Machine-learning estimates, not calculations

4H-SiC, F_Si substitution next to a P atom occupying a Si site by surrogate HSE06 → binding energy (positive if they attract) (F_Si(-3) + P_Si(+1) → F_Si–P_Si(-2)) 1.96 eV
wurtzite GaN, complex of substitutional Fe on the Ga sublattice and substitutional Re on the Ga sublattice by estimated HSE06 → association energy for Fe_Ga(0) + Re_Ga(+1) → Fe_Ga–Re_Ga(+1) 0.37 eV
zinc-blende GaAs, substitutional carbon on the arsenic sublattice paired with substitutional cadmium on the gallium sublattice by ML-HSE06 → energy lowering upon pairing, C_As(-1) + Cd_Ga(-1) → C_As–Cd_Ga(-2) -0.25 eV
α-quartz SiO2, nearest-neighbour configuration of the O monovacancy and H at an interstitial site by surrogate HSE06 → binding energy (attraction positive) for v_O(0) + H_i(0) → v_O–H_i(0) 1.08 eV
monoclinic HfO2, arsenic atom occupying a hafnium site next to nitrogen at an oxygen site by surrogate HSE06 → complex binding energy for total charge +4 1.12 eV
α-Al2O3 (R-3c), nearest-neighbor pair of interstitial N and a Hf atom occupying an Al site by ML-predicted HSE06 → pair binding energy (Hf_Al(+1) + N_i(0) → Hf_Al–N_i(+1)) 0.54 eV
m-ZrO2, substitutional Ag on the Zr site with the Y_Zr substitutional defect as its nearest neighbour by surrogate HSE06 → complex binding energy for total charge -4 -0.4 eV